These calculated values have been blurred a little, so none is exact.

If approximate DFT-HSE06 is used for a nearest-neighbor Si_Zr–Sr_Zr pair in monoclinic O2Zr (remark: the host may rearrange around Si_Zr–Sr_Zr(0); the host may rearrange around Sr_Zr(0)), the resulting E_b (positive if bound) for neutral pair from neutral constituents is 1.66 eV.
With approximate DFT-HSE06, the energy of transfer from bulk Si0.25Ge0.75 to bulk germanium for Cu as an interstitial at the interface of Ge on Si0.25Ge0.75(001) (1.59×10¹⁴ per cm²) (remark: another sort of site lies lower; the alloy is an ordered stand-in) is about 0.12 eV.
This section concerns Ca on Al's site next to interstitial Cu in α-Al2O3 (R-3c) (remark: the host may rearrange around Ca_Al–Cu_i(-2); the host may rearrange around Cu_i(-1)), whose E_b (positive if bound) for Ca_Al (q = -1) + Cu_i (q = -1) -> (Ca_Al-Cu_i) (q = -2) in approximate DFT-r2SCAN is about 0.5 eV.
The entry for substitutional B on Si site 1 of plane 3, with 4 Si nearest neighbors, in sample 25 of an amorphous Ti0.50Si0.50 contact to Si records the approximate r2SCAN (VASP, relaxed) ΔE_seg (bulk reference) as about -0.72 eV.
Entry for NiRe on amorphous SiO2 (remark: a learned potential made the glass): approximate DFT-r2SCAN unrelaxed W_sep = 0.32 J m-2.
The valence band offset of GaGeTe with respect to BiOI obtained with approximate r2SCAN+rVV10 with HSE06 band edges for the 2D heterostructure BiOI/GaGeTe (remark: this method failed a lab check: barrier for holes) is 1.51 eV.
With exchange and correlation described by approximate r2SCAN (VASP, relaxed), the electron Schottky barrier shift Δφ_Bn for P for Si in plane 1 (site 2, with 2 Ti, 2 Ge and 2 Si as neighbours) at a contact of amorphous Ti0.33(Si,Ge)0.67 on Si0.5Ge0.5, sample 4 is -0.06 eV.
The approximate DFT-r2SCAN dopant energy at the interface relative to that in bulk In0.25Ga0.75N for substitutional B on the Ga or In site at the In0.25Ga0.75N/GaN(0001) heterointerface (2.85×10¹⁴ per cm²) is about -0.12 eV.
The approximate DFT-r2SCAN number for the GB segregation free energy of Bi in Ti at 450 K is -0.3 eV.
The approximate DFT-HSE06 number for the E_b (positive if bound) for La_Hf (q = -1) + Zr_Hf (q = 0) -> (La_Hf-Zr_Hf) (q = -1) of a nearest-neighbor La_Hf–Zr_Hf pair in m-HfO2 is 0.54 eV.
For V_Ti in rutile O2Ti (remark: sensitive to the host's soft mode; the host may rearrange around v_Ti(0)), approximate DFT-HSE06 gives the metastable (0/-1) acceptor level below the conduction band as about 2.8 eV.
Our approximate r2SCAN with HSE06 band edges estimate of the Schottky barrier to the conduction band for La3Sn7 on Ge(110) (remark: this method failed its lab check) is about 0.4 eV.
